Machine-learning estimates, not calculations

{"compound": "P-6m2 ZrTe(11-20)/Pm-3m TiIr3(110) interface", "method": "ML-estimated r²SCAN+rVV10", "work of separation (WoS) [J/m²]": 3.47}
{"compound": "P-3m1 TiSe2(0001)/Im-3m W(100) interface", "method": "ML-estimated r²SCAN+rVV10", "work of separation (WoS) [J/m²]": 2.43}
{"compound": "I4/mmm WSi2(001)/Cmc2_1 WP2(021) interface", "method": "ML-estimated r²SCAN+rVV10", "work of separation (WoS) [J/m²]": 2.24}
{"compound": "Fm-3m Pt(100)/P2_1/c Pb2O3(10-2) interface", "method": "ML-estimated r²SCAN+rVV10", "remark": "this method failed a lab check: work of separation", "work of separation (WoS) [J/m²]": 1.69}
{"compound": "I4_1/amd Sn(101)/Fd-3m YRh2(111) interface", "method": "ML-estimated r²SCAN+rVV10", "work of separation (WoS) [J/m²]": 3.29}
{"compound": "Fm-3m LuS(100)/F-43m ZnTe(100) interface", "method": "ML-estimated r²SCAN+rVV10", "remark": "this method failed a lab check: work of separation", "work of separation (WoS) [J/m²]": 0.78}
{"compound": "Im-3m Fe(111) on Pnnm InS(010)", "method": "ML-estimated r²SCAN+rVV10", "remark": "this method failed a lab check: work of separation", "work of separation (WoS) [J/m²]": 2.51}
{"compound": "I-42m Cu2ZnSiTe4(110)/P-43m Cu3TaTe4(110) interface", "method": "ML-estimated r²SCAN+rVV10", "work of separation (WoS) [J/m²]": 0.58}
{"compound": "P63/mcm Mn5Ge3(10-10) on P4/nmm BaZrN2(001)", "method": "ML-estimated r²SCAN+rVV10", "remark": "this method failed a lab check: work of separation", "work of separation (WoS) [J/m²]": 0.87}
{"compound": "Fm-3m Pd(111) on P6/mmm ZrB2(0001)", "method": "ML-estimated r²SCAN+rVV10", "work of separation (WoS) [J/m²]": 5.51}
{"compound": "Pbam Ru5Si3(110)/R-3m Bi(0001) interface", "method": "ML-estimated r²SCAN+rVV10", "work of separation (WoS) [J/m²]": 1.7}
{"compound": "P6/mmm SrAg5(0001)/R-3c Ti2O3(01-12) interface", "method": "ML-estimated r²SCAN+rVV10", "work of separation (WoS) [J/m²]": 1.36}
{"compound": "Cmcm ZrGe2(021)/Pm-3m PrHg(110) interface", "method": "ML-estimated r²SCAN+rVV10", "work of separation (WoS) [J/m²]": 1.99}
{"compound": "P3112 V6C5(0001) on P63/mmc Re(0001)", "method": "ML-estimated r²SCAN+rVV10", "work of separation (WoS) [J/m²]": 5.89}
{"compound": "R-3m RbLaO2(10-14)/Pnma LaLuO3(100) interface", "method": "ML-estimated r²SCAN+rVV10", "work of separation (WoS) [J/m²]": 0.91}
{"compound": "Pm-3m YbIn(110) on Fm-3m ScN(100)", "method": "ML-estimated r²SCAN+rVV10", "remark": "this method failed a lab check: work of separation", "work of separation (WoS) [J/m²]": 1.39}